Learned estimates of DFT results for known or invented materials (not calculations):

ML-r²SCAN+rVV10 gives Li2O(111) (antifluorite structure) with an Au(111) overlayer (remark: this method failed a lab check) an ideal work of separation of 0.67 J/m².

ML-r²SCAN gives NbO(PO4) (niobium oxyphosphate) (P1) an elastic shear modulus of 51 GPa.

ML-r²SCAN gives TaCd2AgSeS4 (P1) a me* of 0.94 m_0.

ML-r²SCAN+rVV10 predicts that Pnma YF3(010) on C2/m Ga2O3(100) (remark: this method failed a lab check) has an ideal work of separation of 0.61 J/m².

ML-HSE06 on a learned potential's paths gives Zn diffusion via vacancies in ZnP2 (zinc diphosphide) (P43212) (ion charge: 2, path: the easiest) a diffusion energy barrier of 1.24 eV.

ML-r²SCAN+rVV10 with HSE06 band edges predicts that Cmcm MgTi2O5(110) on R-3m RbHoO2(10-14), fit 2 (remark: 4f levels left out) has a VBO (MgTi2O5 − RbHoO2) of -0.89 eV.

ML-r²SCAN gives La on GaAs(110) a γ_int of -3.60 J/m².

ML-r²SCAN+rVV10 predicts that Cr2O2S (F-43m) has a bulk elastic modulus of 151 GPa.

ML-r²SCAN+rVV10 predicts that glassy GeAsSe (atomic ratio Ge:As:Se = 29:33:38) (remark: a learned potential made the glass) has a density of 4.62 g/cc.

ML-r²SCAN+rVV10 predicts that glassy Te–La–Al–O–N (20.9 at.% Te, 12.3 at.% La, 7.8 at.% Al, 33 at.% O and 26 at.% N) (remark: a learned potential made the glass) has an energy of formation of -1.66 eV per atom.

ML-r²SCAN gives a (114) slab of CaPd2Si2 (I4/mmm) an OH adsorption energy using the regularized-restored SCAN (r²SCAN) functional of -1.57 eV.

ML-r²SCAN+rVV10 gives Sr2ZnSb2 (Cmc21) (temperature: 300) an average lattice thermal conductivity κL at 300 K without isotope scattering (Boltzmann transport equation, r2SCAN) of 1.25 W/(m·K).

ML-r²SCAN+rVV10 gives Ir(110)/1L GeS a work per unit area to rigidly separate the interface of 4.23 J/m².

ML-r²SCAN+rVV10 gives CuPb2F (Fd-3m) an unscreened plasma frequency of 2.97 eV.

ML-r²SCAN+rVV10 with HSE06 band edges gives Li_{Al} in Al8As7Sb (F-43m) (Δμ at the growth limit of lowest defect ΔHf) (remark: further charges may be stable) an E_form (EF at midgap) of 1.77 eV.

ML-r²SCAN gives YHf4Zr3Zn51Co17 (Cm) an unscreened plasma frequency of 2.27 eV.

ML-r²SCAN predicts that the (010) surface of Ba4La2Mg9Co6 (Cm) has a r2SCAN-calculated hydrogen adsorption energy ΔE_H of -0.78 eV.

ML-r²SCAN+rVV10 gives a (001) slab of Na2PdO3 (C2/m) an IP of 2.14 eV.

ML-r²SCAN predicts that CeHf3O8 (P1) has an ion-clamped dielectric constant of 5.39.

ML-r²SCAN+rVV10 gives amorphous Ti64Sn36 oxide (remark: a learned potential made the glass) an energy of formation of -2.77 eV per atom.

ML-r²SCAN+U and HSE06 predicts that Er4Cr3AgO16 (P3m1) has an ion-clamped dielectric constant of 4.45.

ML-r²SCAN gives Ca3BaS4 (P-43m) (at 300 K) a κ_lat without phonon-isotope scattering of 5.4 W/(m·K).

an ML model of a learned potential predicts that glassy Al22.8Si8.1Mg4.6Ti3.1O61.3 has a density of 2.79 g/cc.

ML-r²SCAN+rVV10 gives TiO2(101) (anatase structure) with a Pt(001) overlayer (remark: this method failed a lab check) an ideal work of separation of 1.01 J/m².

ML-r²SCAN, from the Fermi surface gives Mg3Cu2Ga (P-3m1) a mean free-carrier plasma frequency ωpl of 7.17 eV.

ML-r²SCAN predicts that amorphous Pd57Si22Zr21 oxide (remark: a learned potential made the glass) has a static dielectric constant ε0 of 13.4.

ML-r²SCAN+rVV10 gives glassy Zn33.8In10.2Sn2.3O53.7 (remark: a learned potential made the glass) a modulus of elasticity of 99 GPa.

ML-r²SCAN gives Mg8Pt2Al (C2/m) an unscreened plasma frequency of 5.19 eV.

ML-r²SCAN+rVV10 gives V_{Se}^{0} in NaTb3Se4 (Pm-3m) (selenium chemical potential at its upper limit) a formation energy E_f of 4.78 eV.

ML-r²SCAN with HSE06 band edges gives Nb on Li's site in LiNb3O8 (Cmcm) (in the growth that favours it most) (remark: further charges may be stable) an E_form (EF at midgap) of -2.62 eV.

ML-r²SCAN+rVV10 with HSE06 band edges predicts that cubic DyH2(111) deposited on tetragonal Si3Ge(112) [diamond structure (110)] (remark: this method failed a lab check; 4f levels left out) has a barrier height ΦBn of 0.45 eV.

ML-r²SCAN+rVV10 predicts that the tetragonal Sr4As2O(101)/cubic ZnSe(110) interface (remark: this method failed a lab check) has an ideal work of separation of 0.87 J/m².